{"formula": "CoSn2 on c-BN(110)", "xc": "ML-r2SCAN meta-GGA", "interface energy per unit area [J m⁻²]": 3.4}
{"formula": "Mn-Zn-Ir-Pt compound MnZn₂Ir₆Pt₁₀", "sg": "C2/m, monoclinic", "xc": "ML-r2SCAN meta-GGA", "plasma energy [eV]": 3.2}
{"formula": "Na22Ge4S9", "sg": "P1", "case": "Na vacancy", "xc": "ML-HSE06 hybrid DFT", "remark": "further charges may be stable", "(+1/0) charge transition level above the VBM [eV]": 0.2}
{"formula": "InAs₁₋ₓPₓ (x = 0.875)/InₓAl₁₋ₓAs (x = 0.4375) on a (001) In₀.₆₂₅Al₀.₃₇₅As substrate", "xc": "ML-HSE06 + spin-orbit coupling", "remark": "this method failed a lab check", "conduction band discontinuity ΔEc (positive if higher in In₀.₄₃₇₅Al₀.₅₆₂₅As) [eV]": 0.3}
{"formula": "Sr4RhAsO8", "sg": "Cmmm", "case": "(010) surface, from the bulk band edges", "xc": "ML-r2SCAN meta-GGA", "valence band maximum below the vacuum level [eV]": 2.8}
{"formula": "Sr₃GeO (101) surface", "sg": "I4/mcm, tetragonal", "case": "from the bulk band edges", "xc": "ML-HSE06 hybrid DFT", "valence band maximum below the vacuum level [eV]": 2.6}
{"formula": "C15H17N3O4", "sg": "P-1", "case": "temperature: 300", "xc": "ML-r2SCAN meta-GGA", "mean κ_lat at 300 K with no phonon–isotope scattering (r2SCAN phonon BTE) [W m-1 K-1]": 1.5}
{"formula": "β-W", "case": "Mn in dilute solid solution", "xc": "ML-r2SCAN meta-GGA", "solution energy referenced to the solute's elemental chemical potential [eV]": 0.5}